# Values estimated by a neural network

When amorphous Ge24Si8S68 is calculated with ML-r²SCAN+D3 (remark: a learned potential made the glass), the estimated bandgap energy with band tails omitted is 2.44 eV.
When RhLiP2Se7 (P2_1) is calculated with ML-r²SCAN, the estimated energy band gap is 1.38 eV.
When Fm-3m CaS(100) on R-3c Ga2O3(01-12) is calculated with ML-r²SCAN+rVV10 with HSE06 band edges, the VBM of CaS relative to Ga2O3 is 1.84 eV.
We ran ML-r²SCAN+rVV10 on a film of Sb(0001) on B-terminated W2B(001) (remark: this method failed a lab check) and found that its ideal work of separation is 1.08 J/m2.